tetragonal Zr₃Si₂Ir₄Pd₃ (space group P4/mmm) was studied in ML-r2SCAN, where its transverse sound speed equals 2.7 km/s.

monoclinic NaV₂S₄ (space group C2/m) was studied in ML-r2SCAN, where its transverse sound speed equals 2.8 km/s.